crystal, space group, functional, modulus of rigidity [GPa]
monoclinic Sn2SiSb3, C2/m, ML-r²SCAN+D4, 16.8
Ba7Nb8O24, I4/mmm, ML-DFT (r2SCAN), 101
orthorhombic Zr2Ni3Ge, Pca21, ML-DFT (r2SCAN), 71
Zr4CoNiP2, Pm, ML-DFT (r2SCAN), 91